Machine-learning estimates, not calculations

We ran estimated r2SCAN+rVV10 on the cubic LaRh$_2$(111)/CaF2-type NiSi$_2$(110) interface and found that its work of separation W$_{sep}$ is 2.85 J/m^2. When the hexagonal ZrB$_2$(10$\bar{1}$1)/cubic KCl(100) interface is calculated with estimated r2SCAN+rVV10 (remark: this method failed a lab check: work of separation), the work of separation W$_{sep}$ is 0.45 J/m^2. When the cubic ScSe(100)/cubic LuMg(111) interface is calculated with estimated r2SCAN+rVV10, the work of separation W$_{sep}$ is 1.22 J/m^2. When the rhombohedral RbNdO$_2$(10$\bar{1}$4)/cubic AgCl(110) interface is calculated with estimated r2SCAN+rVV10, the work of separation W$_{sep}$ is 0.94 J/m^2. When Im-3m Mo(110) on P63/mmc Tc(0001) is calculated with estimated r2SCAN+rVV10, the work of separation W$_{sep}$ is 5.35 J/m^2. When the cubic LaRu$_2$(110)/trigonal BaSb$_2$O$_6$(10$\bar{1}$1) interface is calculated with estimated r2SCAN+rVV10 (remark: this method failed a lab check: work of separation), the work of separation W$_{sep}$ is 2.48 J/m^2. We ran estimated r2SCAN+rVV10 on Fm-3m YH2(110) on Cmcm NiB(111) and found that its work of separation W$_{sep}$ is 2.25 J/m^2. When Cu$_3$Au(111)/N-terminated Ti$_3$AlN(001) (antiperovskite type) is calculated with estimated r2SCAN+rVV10 (remark: this method has passed no lab check, and failed one on pairs that react), the work of separation W$_{sep}$ is 2.68 J/m^2.